Estimates for ideal, clean interfaces

formula & functional & work of separation [J/m²] \\
\hline
P63/mmc Dy(10-10) on P213 PtAl(100) & estimated r2SCAN+rVV10 & 3.1 \\